Machine-learning estimates, not calculations

When In(101) deposited on Co-terminated FeSi-type CoSi(111) is calculated with ML-estimated r2SCAN+rVV10 (remark: this method has passed no lab check, and failed one on pairs that react), the interfacial cleavage energy is 2 J m⁻².
We ran ML-estimated r2SCAN+rVV10 on a hexagonal TaB₂(10-11)/rhombohedral MnTiO₃(0001) junction (remark: this method failed a lab check: work of separation) and found that its work of separation (WoS) is 1.31 J m⁻².
We ran ML-estimated r2SCAN+rVV10 on P63/mmc Tc(10-10) on P6222 TaGe2(0001) and found that its work of separation (WoS) is 4.28 J m⁻².
We ran ML-estimated r2SCAN+rVV10 on Fm-3m LuS(100) on P63/mmc La(0001) and found that its work of separation (WoS) is 1.59 J m⁻².
We ran ML-estimated r2SCAN+rVV10 on R-3m LiPb(10-11) on Cmc21 Mg2PN3(100) (remark: this method failed a lab check: work of separation) and found that its work of separation (WoS) is 1.55 J m⁻².
When Pt(001) on Ti-ended Ti3AlC2(0001) (312 MAX structure) is calculated with ML-estimated r2SCAN+rVV10 (remark: this method has passed no lab check, and failed one on pairs that react), the interfacial cleavage energy is 6.69 J m⁻².
We ran ML-estimated r2SCAN+rVV10 on an orthorhombic InVO₄(010)/tetragonal Bi₂O₂Se(112) junction and found that its work of separation (WoS) is 1.11 J m⁻².
When Na(110) deposited on Al₂O₃(11−20) (corundum type) is calculated with ML-estimated r2SCAN+rVV10 (remark: this method failed a lab check: a work of adhesion's change between two substrates), the interfacial cleavage energy is 0.88 J m⁻².
When a cubic PbS(100)/cubic C(111) junction is calculated with ML-estimated r2SCAN+rVV10, the work of separation (WoS) is 2.46 J m⁻².
When P21/m PbTi3O7(001) on Ibam Ba2ZnAs2(110) is calculated with ML-estimated r2SCAN+rVV10, the work of separation (WoS) is 0.94 J m⁻².
When an orthorhombic BaPd(111)/tetragonal BaTiO₃(100) junction is calculated with ML-estimated r2SCAN+rVV10 (remark: this method failed a lab check: work of separation), the work of separation (WoS) is 1.58 J m⁻².
We ran ML-estimated r2SCAN+rVV10 on Fd-3m Ti2C(110) on Pa-3 PtAs2(100) (remark: this method failed a lab check: work of separation) and found that its work of separation (WoS) is 3.93 J m⁻².
When a tetragonal HfH₂(101)/orthorhombic SrBi₂Ta₂O₉(100) junction is calculated with ML-estimated r2SCAN+rVV10 (remark: this method failed a lab check: work of separation), the work of separation (WoS) is 2.47 J m⁻².
When R-3m LiRhO2(10-14) on P63/mmc CaIn2P2(0001) is calculated with ML-estimated r2SCAN+rVV10, the work of separation (WoS) is 1.76 J m⁻².
We ran ML-estimated r2SCAN+rVV10 on Cc Cu2SiSe3(010) on Fm-3m Rb2S(110) and found that its work of separation (WoS) is 0.77 J m⁻².
We ran ML-estimated r2SCAN+rVV10 on a hexagonal Ti₂AlC(0001)/trigonal SrMg₂Bi₂(0001) junction (remark: this method failed a lab check: work of separation) and found that its work of separation (WoS) is 2.2 J m⁻².
We ran ML-estimated r2SCAN+rVV10 on R-3m Bi(01-12) on P63/mmc Co(10-10) and found that its work of separation (WoS) is 2.39 J m⁻².
When a rhombohedral Bi₄Se₃(0001)/orthorhombic Ag₂BaSnSe₄(010) junction is calculated with ML-estimated r2SCAN+rVV10 (remark: this method failed a lab check: work of separation), the work of separation (WoS) is 0.32 J m⁻².
We ran ML-estimated r2SCAN+rVV10 on a rhombohedral Sb(0001)/cubic Rb₂S(111) junction (remark: this method failed a lab check: work of separation) and found that its work of separation (WoS) is 0.2 J m⁻².
When Pm-3n Nb3Au(100) on Cmcm Y3Ge4(001) is calculated with ML-estimated r2SCAN+rVV10, the work of separation (WoS) is 3.28 J m⁻².
We ran ML-estimated r2SCAN+rVV10 on P63/mmc Ti2AlC(0001) on Pnma La2TiO5(001) (remark: this method failed a lab check: work of separation) and found that its work of separation (WoS) is 2.43 J m⁻².
When a tetragonal Ti₅Te₄(110)/cubic PdCu₃(100) junction is calculated with ML-estimated r2SCAN+rVV10, the work of separation (WoS) is 1.75 J m⁻².
When a rhombohedral CuInO₂(11-20)/cubic GaAs(100) junction is calculated with ML-estimated r2SCAN+rVV10, the work of separation (WoS) is 1.25 J m⁻².
We ran ML-estimated r2SCAN+rVV10 on a cubic MgAg(110)/trigonal Ta₂C(10-10) junction and found that its work of separation (WoS) is 3.04 J m⁻².